Estimated by a model fitted to DFT

Im-3m Ir3Ge7(100) on Pnnm RuSb2(010) | ML-r²SCAN+rVV10 (remark: this method failed a lab check: work of separation) | ideal work of separation 2.3 J/m2
Cmcm ZrSi(010) on Im-3m Na(100) | ML-r²SCAN+rVV10 | ideal work of separation 0.96 J/m2